amorphous Ni54Hf46 oxide by ML-r2SCAN+rVV10 (remark: a learned potential made the glass) -> density 8.16 g/cm3